The (120) face of orthorhombic TiIn2CaN4 (Pmn2_1) was studied in ML-r2SCAN+rVV10, where its surface formation energy equals 1.50 J m⁻². Within ML-HSE06 + spin-orbit coupling, In0.9375Al0.0625As0.875Sb0.125/InAs0.75P0.25 on GaSb(001) (remark: this method failed a lab check) is found to have a ΔE_c (InAs0.75P0.25 relative to In0.9375Al0.0625As0.875Sb0.125) of 0.03 eV. orthorhombic Pd7Ca3As4 (Pmmn) was studied in ML-DFT-r2SCAN, where its unscreened plasma frequency equals 2.67 eV. Within ML-r2SCAN+rVV10, an Al3Sc(111) coating on WO2(100) (tugarinovite structure) (remark: this method failed a lab check) is found to have an interface separation energy of 2.01 J m⁻². pinchite (Hg5O4Cl2) was studied in ML-DFT-r2SCAN, where its hole effective mass equals 1.66 m₀. Within ML-DFT-r2SCAN, the (11-20) face of trigonal Zn5TeSe3S (P3m1) is found to have a surface formation energy of 0.33 J m⁻². A substitutional N impurity at the Lu site in tetragonal NbLuO4 (I4_1/a) (Δμ at the growth limit of lowest defect ΔH_f) was studied in ML-r2SCAN with HSE06 band edges (remark: further charges may be stable), where its defect formation enthalpy with the Fermi energy at midgap equals 4.95 eV. orthorhombic AlPd2HfBa2 (Ibam) was studied in ML-r2SCAN+rVV10, where its estimated band-gap energy equals 0.00 eV. Within ML-r2SCAN+rVV10, amorphous LuGeAsSe (atomic ratio Lu:Ge:As:Se = 23:35:24:18) (remark: a learned potential made the glass) is found to have a material density of 6.89 g/cm^3. amorphous Ga–B–Al–O (25.6 at.% Ga, 9.2 at.% B, 5.2 at.% Al and 60 at.% O) was studied in ML-DFT-r2SCAN (remark: a learned potential made the glass), where its static dielectric constant equals 9.1. orthorhombic GaCo8ThGdSi (Cmm2) was studied in ML-DFT-r2SCAN, where its compression modulus equals 139 GPa. Within ML-DFT-r2SCAN, monoclinic Pt8W2V (C2/m) is found to have an estimated band-gap energy of 0.00 eV.